A fitted model's guesses for possibly hypothetical materials

ML-r2SCAN+rVV10 run on Ba₃La₂Sb₄ (C2/c), at T = 300 K finished: isotopically pure lattice thermal conductivity = 1.1 W m⁻¹ K⁻¹
ML-r2SCAN meta-GGA run on Sr₂CaSbN (P4/mmm) finished: κ_L (avg., isotopically pure, 300 K, r2SCAN-BTE) = 4 W m⁻¹ K⁻¹
ML-r2SCAN meta-GGA run on Rb₄SnGe₂Se₆ (C2) finished: κ_L (avg., isotopically pure, 300 K, r2SCAN-BTE) = 0.4 W m⁻¹ K⁻¹
ML-r2SCAN meta-GGA run on LiAuO (F4̄3m), temperature: 300 finished: κ_L (avg., isotopically pure, 300 K, r2SCAN-BTE) = 6 W m⁻¹ K⁻¹
ML-r2SCAN+rVV10 run on AgCdGaSe3 (Cm) finished: κ_L (avg., isotopically pure, 300 K, r2SCAN-BTE) = 1.0 W m⁻¹ K⁻¹
ML-r2SCAN+rVV10 run on In₂AsP₃ (P2₁) finished: κ_L (avg., isotopically pure, 300 K, r2SCAN-BTE) = 13 W m⁻¹ K⁻¹
ML-r2SCAN+rVV10 run on K2CaCdBi2 (Ibam), at 300 K finished: isotopically pure lattice thermal conductivity = 1.1 W m⁻¹ K⁻¹
ML-r2SCAN+U run on SrNiVF₆ (P312), at T = 300 K finished: isotopically pure lattice thermal conductivity = 4 W m⁻¹ K⁻¹
ML-r2SCAN meta-GGA run on Cs3NaSmAuF12 (R3m), at 300 K finished: isotopically pure lattice thermal conductivity = 0.6 W m⁻¹ K⁻¹
ML-r2SCAN+U run on Ni₂InAlO₅ (P6₃/mmc), at T = 300 K finished: isotopically pure lattice thermal conductivity = 27 W m⁻¹ K⁻¹
ML-r2SCAN+rVV10 run on Tl₂HgSnTe₄ (I4̄2m), temperature: 300 finished: κ_L (avg., isotopically pure, 300 K, r2SCAN-BTE) = 0.3 W m⁻¹ K⁻¹
ML-r2SCAN+rVV10 run on HgCd₄Se₅ (I4̄), temperature: 300 finished: κ_L (avg., isotopically pure, 300 K, r2SCAN-BTE) = 1.3 W m⁻¹ K⁻¹
ML-r2SCAN meta-GGA run on nickel ferrite (NiFe₂O₄) (P4₁22), at T = 300 K finished: isotopically pure lattice thermal conductivity = 26 W m⁻¹ K⁻¹
ML-r2SCAN meta-GGA run on Ba2AuAlO6 (Fm-3m), at 300 K finished: isotopically pure lattice thermal conductivity = 7 W m⁻¹ K⁻¹
ML-r2SCAN meta-GGA run on Cs₄Ag₂AsP (Amm2) finished: κ_L (avg., isotopically pure, 300 K, r2SCAN-BTE) = 0.6 W m⁻¹ K⁻¹
ML-r2SCAN+rVV10 run on BaMn₃S₄ (R3̄m) finished: κ_L (avg., isotopically pure, 300 K, r2SCAN-BTE) = 1.8 W m⁻¹ K⁻¹
ML-r2SCAN+rVV10 run on Sr3In2As4 (Pnnm), at 300 K finished: isotopically pure lattice thermal conductivity = 2.1 W m⁻¹ K⁻¹
ML-r2SCAN meta-GGA run on SrZnGa₈As₈O₂ (P2₁/m), at T = 300 K finished: isotopically pure lattice thermal conductivity = 5 W m⁻¹ K⁻¹
ML-r2SCAN+U run on spinel cobalt gallate, at T = 300 K finished: isotopically pure lattice thermal conductivity = 26 W m⁻¹ K⁻¹
ML-r2SCAN meta-GGA run on MgZn₂As₂ (I4₁/acd), temperature: 300 finished: κ_L (avg., isotopically pure, 300 K, r2SCAN-BTE) = 1.4 W m⁻¹ K⁻¹
ML-r2SCAN+rVV10 run on GaSe₂ (P2₁/c) finished: κ_L (avg., isotopically pure, 300 K, r2SCAN-BTE) = 2.7 W m⁻¹ K⁻¹
ML-r2SCAN meta-GGA run on ScHS (P6₃/mmc) finished: κ_L (avg., isotopically pure, 300 K, r2SCAN-BTE) = 20 W m⁻¹ K⁻¹
ML-r2SCAN meta-GGA run on C₇H₁₅B₁₀N (P1̄), at T = 300 K finished: isotopically pure lattice thermal conductivity = 1.6 W m⁻¹ K⁻¹
ML-r2SCAN+U run on Ra₂YUO₆ (I4/m), at T = 300 K finished: isotopically pure lattice thermal conductivity = 2.4 W m⁻¹ K⁻¹